Surrogate-model predictions

tetragonal BaTiO₃(110) with an orthorhombic LaCrO₃(100) overlayer by ML-predicted r2SCAN+rVV10 => work per unit area to separate the interface into two free surfaces 3.1 J m⁻²
L12 ScRh₃(110) with a fcc Rh(110) overlayer by ML-predicted r2SCAN+rVV10 => work per unit area to separate the interface into two free surfaces 5.6 J m⁻²
Fe(110) on a MoSi₂(101) substrate by ML-predicted r2SCAN+rVV10 (remark: this method has passed no lab check, and failed one on pairs that react) => reversible work per unit area to separate the interface into two free surfaces 4.1 J m⁻²
cubic Mo₃Ge(100) with a fcc Ag(110) overlayer by ML-predicted r2SCAN+rVV10 => work per unit area to separate the interface into two free surfaces 2.7 J m⁻²
monoclinic NbTe₂(201̄) with a CsCl-type PrCd(100) overlayer by ML-predicted r2SCAN+rVV10 => work per unit area to separate the interface into two free surfaces 1.9 J m⁻²
Mo(110) on MgAl2O4(001) (spinel structure) by ML-predicted r2SCAN+rVV10 (remark: this method failed a lab check: a work of adhesion's change between two substrates) => reversible work per unit area to separate the interface into two free surfaces 1.2 J m⁻²
tetragonal Hf₃Te₂(001) with a B2 YAg(100) overlayer by ML-predicted r2SCAN+rVV10 => work per unit area to separate the interface into two free surfaces 1.7 J m⁻²
Fm-3m ThN(100) on P63/mmc Co(10-10) by ML-predicted r2SCAN+rVV10 => work per unit area to separate the interface into two free surfaces 3 J m⁻²
rhombohedral CaCN₂(011̄2) with a hexagonal Cd(0001) overlayer by ML-predicted r2SCAN+rVV10 (remark: this method failed a lab check: work of separation) => work per unit area to separate the interface into two free surfaces 0.5 J m⁻²
tetragonal Zr₅Te₄(100) with a cubic LaCd(110) overlayer by ML-predicted r2SCAN+rVV10 => work per unit area to separate the interface into two free surfaces 1.2 J m⁻²
Im-3m Ta(100) on C2/m Sr2Ru3O10(100) by ML-predicted r2SCAN+rVV10 => work per unit area to separate the interface into two free surfaces 4 J m⁻²
vacancy-ordered double perovskite Cs₂ZrCl₆(100) with a cubic KBr(100) overlayer by ML-predicted r2SCAN+rVV10 => work per unit area to separate the interface into two free surfaces 0.2 J m⁻²
I4/mcm TiSb2(110) on I41/amd LuPO4(110) by ML-predicted r2SCAN+rVV10 (remark: this method failed a lab check: work of separation) => work per unit area to separate the interface into two free surfaces 1.1 J m⁻²
rhombohedral KLuS₂(101̄1) with a rutile CoF₂(100) overlayer by ML-predicted r2SCAN+rVV10 => work per unit area to separate the interface into two free surfaces 0.9 J m⁻²
cubic SiGe(110) with a rhombohedral CuRhO₂(101̄4) overlayer by ML-predicted r2SCAN+rVV10 => work per unit area to separate the interface into two free surfaces 2.7 J m⁻²
Pm-3m NbIr3(100) on Pm-3m ScPd3(110) by ML-predicted r2SCAN+rVV10 => work per unit area to separate the interface into two free surfaces 4.2 J m⁻²
cubic BaZrO₃(110) with a cubic SnF₃(100) overlayer by ML-predicted r2SCAN+rVV10 => work per unit area to separate the interface into two free surfaces 1.3 J m⁻²
P21/m HfS3(001) on Cc Cu2SiS3(010) by ML-predicted r2SCAN+rVV10 => work per unit area to separate the interface into two free surfaces 0.3 J m⁻²
cubic HfC(100) with a tetragonal Ta₂Se(001) overlayer by ML-predicted r2SCAN+rVV10 => work per unit area to separate the interface into two free surfaces 0.9 J m⁻²
cubic RbI(110) with an orthorhombic Y₃Ge₅(010) overlayer by ML-predicted r2SCAN+rVV10 (remark: this method failed a lab check: work of separation) => work per unit area to separate the interface into two free surfaces 0.4 J m⁻²
Cr(110) on a GaN(112̄0) substrate by ML-predicted r2SCAN+rVV10 (remark: this method failed its lab check) => reversible work per unit area to separate the interface into two free surfaces 2.9 J m⁻²
monoclinic PaOBr₃(101̄) with a monoclinic Zn₂V₂O₇(021) overlayer by ML-predicted r2SCAN+rVV10 => work per unit area to separate the interface into two free surfaces 0.2 J m⁻²
B2 HoRh(111) with a trigonal TiTe₂(0001) overlayer by ML-predicted r2SCAN+rVV10 => work per unit area to separate the interface into two free surfaces 1.6 J m⁻²
monoclinic LaTaO₄(001) with a fcc Al(100) overlayer by ML-predicted r2SCAN+rVV10 (remark: this method failed a lab check: work of separation) => work per unit area to separate the interface into two free surfaces 0.8 J m⁻²